Calculated results with some random noise added

| formula | space group | system | method | remark | result |
|---|---|---|---|---|---|
| cubic Sc2O3 | Ia-3 | Zr–F defect pair (Zr_{Sc}–F_{O}) | approximate HSE06 | - | association energy ((F_{O}–Zr_{Sc})^• from F_{O}^• + Zr_{Sc}^×, positive means attraction) -0.2 eV |
| 4H-SiC | P63mc | vacancy–N defect pair (V_{C}–N_{C}) | approximate HSE06 | - | association energy ((N_{C}–V_{C})^••• from N_{C}^• + V_{C}^••, positive means attraction) -1.15 eV |
| c-In2O3 | - | vacancy–Mo defect pair (V_{In}–Mo_{In}) | approximate HSE06 | the host may rearrange around Mo_In–v_In(+3) | ε(3+/0) − Ev 1.08 eV |
| wurtzite GaN | P63mc | F–S defect pair (F_{i}–S_{N}) | approximate HSE06 | F_i can rearrange into a lower defect | association energy (neutral pair from neutral constituents, positive means attraction) 3.36 eV |
| m-HfO2 | - | Li–Ca defect pair (Li_{i}–Ca_{Hf}) | approximate HSE06 | - | association energy ((Ca_{Hf}–Li_{i})′ from Ca_{Hf}′′ + Li_{i}^•, positive means attraction) 0.92 eV |
| HfZrO4 | Pc | Y–W defect pair (Y_{Hf}–W_{Hf}), alloy in an ordered configuration | approximate HSE06 | - | ε(+/0) − Ev 3.91 eV |
| diamond-cubic Ge | Fd-3m | In–Al defect pair (In_{Ge}–Al_{Ge}) | approximate HSE06 | - | association energy ((Al_{Ge}–In_{Ge})′ from Al_{Ge}′ + In_{Ge}′ + h⁺, positive means attraction) -0.6 eV |
| diamond cubic Si | Fd-3m | Se on Si's site next to interstitial O | approximate HSE06 | - | association energy ((Se_{Si}–O_{i})^• from Se_{Si}^• + O_{i}^×, positive means attraction) -0.05 eV |
| m-ZrO2 | - | vacancy–Ga defect pair (V_{O}–Ga_{Zr}) | approximate HSE06 | - | association energy ((Ga_{Zr}–V_{O})′′ from Ga_{Zr}′ + V_{O}′, positive means attraction) 1.06 eV |
| beta-Si3N4 | P63/m | H–vacancy defect pair (H_{i}–V_{Si}) | approximate HSE06 | v_Si(-4) may not be converged; v_Si can rearrange into a lower defect | association energy ((V_{Si}–H_{i})′′′ from V_{Si}′′′′ + H_{i}^•, positive means attraction) 5.27 eV |
| wurtzite BeO | - | Ag diffusing interstitially, q = +1 | approximate HSE06 | In r2SCAN a form with the displaced host atom further from the guest, or the host further rearranged, lies up to 0.2 eV below the lowest compact form | 2D migration barrier in the (0 0 1) plane 0.89 eV |
| rhombohedral LaAlO3 | R-3c | F on O's site next to N on O's site | approximate HSE06 | the host may rearrange around F_O–N_O(+2) | ε(2+/+) − Ev 1.07 eV |
| zircon (ZrSiO4) | - | H–vacancy defect pair (H_{i}–V_{Zr}) | approximate HSE06 | v_Zr(-4) may not be converged | association energy (Fermi level at the host's own trapped electron's level, positive means attraction) -0.54 eV |
| zircon-type HfSiO4 | - | Ga diffusing interstitially, q = +1 | approximate HSE06 | - | migration energy along [0 0 1] 0.28 eV |
| zinc-blende CdTe | - | Ca diffusing interstitially, q = +2 | approximate HSE06 | - | Em (3D) 1.3 eV |
| diamond (C) | - | O–Be defect pair (O_{C}–Be_{C}) | approximate HSE06 | - | Ec − ε(-/2-) 0.44 eV |
| quartz (SiO2) | P3221 | Cu–C defect pair (Cu_{i}–C_{Si}) | approximate HSE06 | C_Si–Cu_i can rearrange into a lower defect | association energy ((C_{Si}–Cu_{i})^•• from C_{Si}^× + Cu_{i}^••, positive means attraction) 0.79 eV |
| wurtzite ZnO | P63mc | Cu on Zn's site next to a vacancy of Zn | approximate HSE06 | - | association energy ((Cu_{Zn}–V_{Zn})′′ from Cu_{Zn}^× + V_{Zn}′′, positive means attraction) -0.01 eV |
| fluorite-type CaF2 | - | Ta diffusing interstitially, q = +2, unpaired electrons: 1 | approximate HSE06 | - | Em (3D) 3.34 eV |
| ZB GaAs | - | vacancy–Zn defect pair (V_{Ga}–Zn_{Ga}) | approximate HSE06 | Zn_Ga–v_Ga can rearrange into a lower defect; v_Ga can rearrange into a lower defect | association energy ((Zn_{Ga}–V_{Ga})′′′′ from Zn_{Ga}′ + V_{Ga}′′′, positive means attraction) -0.6 eV |
| cubic Y2O3 | Ia-3 | Zr on Y's site next to Zr on Y's site | approximate HSE06 | - | Ec − ε(-/2-) 0.28 eV |
| beta-Ga2O3 | - | vacancy–Zn defect pair (V_{Ga}–Zn_{Ga}) | approximate HSE06 | Zn_Ga–v_Ga(-3) may not be converged; Zn_Ga–v_Ga(-4) may not be converged; Zn_Ga–v_Ga can rearrange into a lower defect | ε(3-/4-) − Ev 3.23 eV |
| zinc-blende GaP | F-43m | Si–Mg defect pair (Si_{Ga}–Mg_{Ga}) | approximate HSE06 | - | association energy (neutral pair from neutral constituents, positive means attraction) 2.77 eV |
| α-Al2O3 | R-3c | C on O's site next to interstitial Cu | approximate HSE06 | a level of C_O–Cu_i may be missing | association energy ((C_{O}–Cu_{i})′ from C_{O}′′ + Cu_{i}^•, positive means attraction) 2.71 eV |
| garnet Y3Al5O12 | - | V_{O}-mediated C_{O} diffusion, q = 0 | approximate HSE06 | - | Em (3D) 3.08 eV |
| BN | F-43m | C on B's site next to C on B's site | approximate HSE06 | - | association energy ((C_{B}–C_{B})^• from C_{B}^× + C_{B}^•, positive means attraction) 0.35 eV |
| InGaZnO4 | P2/m | Al on Zn's site next to a vacancy of O, an ordered alloy | approximate HSE06 | - | association energy (EF at midgap, positive means attraction) -0.86 eV |
| cubic ZnS | - | zinc–sulfur divacancy (V_{Zn}–V_{S}) | approximate HSE06 | - | association energy (neutral pair from neutral constituents, positive means attraction) 3.89 eV |
| rock-salt ZrN | - | V_{Zr}-mediated W_{Zr} diffusion | approximate r2SCAN | The lowest form has the vacancy as far from the guest as the definition allows, so they may repel, and be kept together only by the definition | Em (3D) 4.65 eV |
| zinc-blende BAs | - | V_{B}-mediated Ca_{B} diffusion, q = -4 | approximate HSE06 | The guest and the vacancy have formal charges of one sign, so they may repel, and be kept together only by the definition; The r2SCAN search in 216 sites also met a path whose top is at only about 3.2 eV | Em (3D) 3.63 eV |
| wurtzite AlN | P63mc | O–Ge defect pair (O_{N}–Ge_{Al}) | approximate HSE06 | - | association energy ((Ge_{Al}–O_{N})^× from Ge_{Al}′ + O_{N}^•, positive means attraction) 2.34 eV |
| zinc-blende InP | - | vacancy–Sn defect pair (V_{In}–Sn_{In}) | approximate HSE06 | Sn_In–v_In can rearrange into a lower defect; v_In can rearrange into a lower defect | association energy (EF at the CBM, positive means attraction) 0.38 eV |